Compound	Space group	System	Theory	Migration barrier [eV]
Al<sub>4</sub>As<sub>4</sub>SeZn	Pmn2<sub>1</sub>	Se diffusing interstitially, path: the easiest	ML-r²SCAN on a learned potential's paths	0.70
RaSe	Fm-3m	Ra diffusing interstitially, ion charge: 2, path: the easiest	ML-HSE06 on a learned potential's paths	0.68
Mo<sub>2</sub>RuZn<sub>8</sub>	P4/mmm	Zn vacancy diffusion, path: the easiest	ML-r²SCAN on a learned potential's paths	0.56
Ba<sub>2</sub>Cu<sub>3</sub>F<sub>4</sub>O<sub>9</sub>Y<sub>4</sub>	Pmmm	F vacancy diffusion, ion charge: -1, path: the easiest	ML-r²SCAN on a learned potential's paths	0.95
CuK<sub>2</sub>NbSe<sub>4</sub>	Fddd	Nb diffusing interstitially, ion charge: 2, path: the easiest	ML-HSE06 on a learned potential's paths	0.80
NaSb3O4Cl2	Amm2	Sb migration by the vacancy mechanism, charge: 3, path: the easiest	ML-HSE06 on a learned potential's paths	1.50
Cr<sub>2</sub>Se<sub>3</sub>	P-31c	Se vacancy diffusion, path: the easiest	ML-r²SCAN+rVV10 on a learned potential's paths	1.62
TaB2	P6/mmm	B migration by the vacancy mechanism, path: the easiest	ML-r²SCAN on a learned potential's paths	1.44